A fitted model's guesses for real and hypothetical materials

Sb3BiTe6 (10-1) surface (P2_1/m, monoclinic), from the bulk band edges / ML-r2SCAN+rVV10 / ionization energy: 4.7 eV
Ti4PdZnGa10 (P4/mmm) / ML-DFT-r2SCAN / bulk modulus K: 120 GPa
ReO3 contact on SiGe (001) / ML-r2SCAN with HSE06 band edges (remark: this method failed a lab check) / electron injection barrier: 0.8 eV
Na5YS4 (015) surface (Immm, orthorhombic) / ML-DFT-r2SCAN / specific surface energy: 0.4 J m-2